P63mc GaN(11-20) on Pm-3m Mg3NF3(100)
functional: ML-r²SCAN+rVV10
remark: this method failed a lab check
work of separation: 2.5 J/m²

In0.125Ga0.875As0.375P0.625/In0.5Al0.5P heterostructure, (001) orientation, at the in-plane lattice constant of Al0.25Ga0.75P
functional: ML-HSE06 with spin–orbit coupling
remark: this method failed a lab check
electron barrier from the first layer into the second: -0.4 eV

Pd(111)/Sr-ended orthorhombic perovskite-type SrHfO3(101)
functional: ML-r²SCAN+rVV10 with HSE06 band edges
electron barrier: 3.3 eV

Ni(001)/paratellurite-type TeO2(100)
functional: ML-r²SCAN+rVV10
remark: this method failed a lab check
work of separation: 1.5 J/m²